Machine-learning estimates, not calculations

ML-estimated HSE06 gives a missing O atom complexed with interstitial vanadium in monoclinic hafnium oxide (space group P2₁/c, monoclinic) (remark: shallow levels aren't counted) a (3+/4+) CTL below the CBM of 3.24 eV.
ML-HSE06 predicts that interstitial Co complexed with interstitial O (Coᵢ–Oᵢ) in diamond cubic silicon (space group Fd3̄m, cubic) has a pairing energy (Coᵢ[+] + Oᵢ[0] -> (Coᵢ–Oᵢ)[+], positive means attraction) of 0.41 eV.
ML-estimated HSE06 predicts that Hf on Zr's site next to interstitial vanadium (V, which isn't a vacancy) in monoclinic ZrO2 (space group P21/c) (remark: shallow levels aren't counted) has a (+/2+) CTL above the VBM of 3.21 eV.
ML-predicted HSE06 predicts that Zn-site Ba complexed with interstitial Fe (Ba_Zn–Feᵢ) in wurtzite zinc oxide (remark: shallow levels aren't counted) has a (0/+) CTL above the VBM of 2.5 eV.
ML-HSE06 gives C-site S complexed with Si-site Zr (SC–ZrSi) in 4H-silicon carbide a pairing energy (E_F at midgap, positive means attraction) of 0.61 eV.
estimated HSE06 predicts that S-site Ga complexed with S-site N (GaS–NS) in 2H-tungsten disulfide (remark: shallow levels aren't counted) has a (2-/-) CTL above the VBM of 1.25 eV.
estimated HSE06 predicts that N-site As complexed with Al-site Na (AsN–NaAl) in 2H-aluminum nitride has a pairing energy (As_N[+] + Na_Al[0] -> (As_N–Na_Al)[+], positive means attraction) of 2.96 eV.
estimated HSE06 predicts that Al on Zr's site next to P on Hf's site in HfZrO4 (space group Pc) (an ordered alloy) has a pairing energy (E_F at the CBM, positive means attraction) of 0.02 eV.